Machine-learning estimates, not calculations

Crystal  Space group  System  Theory  Remark  Result
polar orthorhombic HfO2  Pca21  Cu atom at an interstitial site beside substitutional F on the O sublattice  ML-HSE06  shallow levels aren't counted  thermodynamic 0/-2 level above the valence band 5.25 eV
wurtzite AlN  P63mc  La substituting for Al paired with a missing Al atom  surrogate HSE06  shallow levels aren't counted  E(-2/-3) − E_VBM 2.95 eV
θ-Al2O3  C2/m  complex of a C_Al substitution and Na replacing an Al atom  ML-predicted HSE06  shallow levels aren't counted  transition level above valence band (+1/0) 0.83 eV